Machine-learning estimates, not calculations

Calculations on a film of Sr4As2O (101) on CaMg2Bi2 (10-11) with estimated r2SCAN+rVV10 yield a work of separation of 1.18 J/m².
With estimated r2SCAN+rVV10, we obtain for P63/mmc Zr(0001) on I-42d CuPN2(110) (remark: this method failed a lab check: work of separation) a work of separation of 4.33 J/m².
Calculations on a film of Mg (10-10) on LaN (100) with estimated r2SCAN+rVV10 (remark: this method failed a lab check: work of separation) yield a work of separation of 0.86 J/m².
With estimated r2SCAN+rVV10, we obtain for a film of DyH2 (110) on ZnO (10-10) (remark: this method failed a lab check: work of separation) a work of separation of 2.02 J/m².